Surrogate-model predictions

With estimated r2SCAN, we obtain for Co atom at an interstitial site, q = 0 in CaF2 (fluorite-type) an energy barrier for diffusion (excluding formation) of 0.75 eV.
With estimated r2SCAN, we obtain for Se on interstitial sites, q = 0 in HfZrO4 (ordered ferroelectric) a hopping barrier for long-range diffusion of 1.01 eV.
Calculations on mobile interstitial Pd in charge state +1 in CdTe [F-43m] (zinc-blende) with surrogate HSE06 yield a migration barrier of 0.42 eV.
Calculations on interstitial Ge in charge state +2 in SnO2 [P42/mnm] (rutile) with estimated r2SCAN yield a migration enthalpy of 1.11 eV.
With ML-predicted HSE06, we obtain for vanadium diffusing interstitially in monoclinic HfO2 (charge state +5) a migration barrier of 2.14 eV.
Calculations on Re_i in charge state +1 in AlAs (zinc-blende) with ML-HSE06 yield an activation energy for migration of 1.24 eV.
Calculations on vacancy-mediated S diffusion in SiC [P63mc] (4H, on C's site, paired with a vacancy of C, charge -1) with ML-estimated HSE06 yield an activation energy for migration of 3.54 eV.
Calculations on vacancy-mediated As diffusion in ZnO [P63mc] (wurtzite, on O's site, paired with a vacancy of O, charge +1) with estimated r2SCAN yield a migration enthalpy of 1.89 eV.
With surrogate HSE06, we obtain for diffusing In interstitials in the +3 charge state in ZrO2 (tetragonal) a kinetic barrier to long-range diffusion of 2.1 eV.
With ML-predicted r2SCAN, we obtain for vacancy-assisted S on Ni sites (with V_Ni) in NiSi2 (fluorite-type) a hopping barrier for long-range diffusion of 2.88 eV.
Calculations on interstitial C carrying total charge 0 in orthorhombic Si2N2O with ML-predicted HSE06 yield an energy barrier for diffusion (excluding formation) of 1.25 eV.
Calculations on substitutional Se on the O sublattice diffusing with a O vacancy with charge +2 in GeO2 [P42/mnm] (rutile) with ML-HSE06 yield a kinetic barrier to long-range diffusion of 2.89 eV.